{"formula": "Ba4Sr2Y2Co4O15", "sg": "P2/c, #13", "xc": "ML-DD-r2SCANH with spin-orbit coupling", "smallest vertical gap relative to the band gap Eg, both from DD-r2SCANH [eV]": 0.02}